1. PtGe2Se2S2 [C2/m, monoclinic]: ML-r²SCAN+SOC coefficient α of the SOC-induced valence-band spin splitting 0.0000 eV Å